potassium tetraoxotechnetate(VII) (I41/a, #88)
functional: ML-r2SCAN
hole effective mass: 8 m_0

ZrY3N4(11-20) surface (P3m1, #156)
functional: ML-RPBE
ΔE_H (RPBE): -0.8 eV

HfMg2SiSe2S8O4 (C2/m)
functional: ML-HSE06
static ε_r: 8

amorphous Ti40Lu35Sr25 oxide
functional: ML-r²SCAN with HSE06's shift
remark: a learned potential made the glass; this method failed a lab check
estimated band gap energy by the Tauc method: 4.5 eV

Ba3Ag4Al4(110) surface (I-43m, #217)
functional: ML-BEEF-vdW, on RPBE's structures
BEEF-vdW-computed energy of adsorption for CO: -1.2 eV

Zr4PtSi (I422, #97)
functional: ML-PBEsol
ΔE_f: -0.7 eV per atom

interface between Hf5Si3 and Si(001), with segregated Pd
functional: ML-r²SCAN with HSE06 band edges
remark: this method failed a lab check
electron Schottky barrier: 0.4 eV

amorphous La0.75Hf0.18Ti0.07O1.63
functional: ML-r2SCAN
remark: a learned potential made the glass
static dielectric constant: 25